Machine-learning estimates, not calculations

1. Pa-3 CuS2(100) on Cmce LaOS(201): surrogate r2SCAN+rVV10 (remark: this method failed a lab check: work of separation) ideal work of separation (W_sep) 0.6 J/m^2
2. P63/mmc Ti2GaC(0001) on I4/mcm Ir3Si(101): surrogate r2SCAN+rVV10 ideal work of separation (W_sep) 6.21 J/m^2